Estimates, from a fitted model

Columns: ML-estimated average volume per atom [Å³]; ML-estimated formation enthalpy [eV per atom]
Ag₂UF₆ is 14.4, -2.8
Nd₁₀PuGa₈Br₁₁ is 28, -1.5
UB₂W₂O₁₀ is 11.3, -2.6
Sr₂UMgO₆ is 13.7, -3.4
U2Tl2V2Zn2H8O7 is 12.4, -1.3
ThH2CrO6 is 12.4, -2.2
ThH6Ag2NF5 is 11.2, -1.6
Np₀.₉Sr₀.₁B₆ is 9.8, -0.44
ThB2Fe3 is 12.2, -0.39
Na₄UTe₆C₈Se₁₀ is 27, -0.15
ThPt2Al3 is 18.2, -1.1
U₂Bi₉O₂₂ is 14.9, -1.7
Na₂U(I₂O₇)₂ is 15.5, -1.1
Rb₂UZn₃O₆ is 15.5, -2.3
PuB₄Ru is 10.2, -0.60
O8Th3 is 13.9, -3.5
Na2PuP2O8 is 13.0, -2.8
U₃Cu₄Si₄ is 16.7, -0.41
In₄PoIrAu₃ is 22, -0.24
Th₂PdSe₄ is 24, -1.7
KAgUSe3 is 27, -1.2
HfThSi₃ is 19.1, -0.73
LiUVO₇ is 14.7, -2.7